Machine-learning estimates, not calculations

wurtzite ZnO, +2 state of diffusing Ru interstitials by ML-predicted r2SCAN -> activation energy for migration 1.33 eV
3C-SiC, Sc_Si bound to a nearest-neighbour Si vacancy, q = -1 by ML-estimated r2SCAN -> migration barrier 4.34 eV
GeO2 in P42/mnm, Se migration by the vacancy mechanism, rutile, on O's site, paired with a vacancy of O, charge 0 by ML-estimated r2SCAN -> migration barrier 3.81 eV
BeO in P63mc, interstitial P atom with charge +1, wurtzite by estimated r2SCAN -> rate-limiting migration barrier 1.62 eV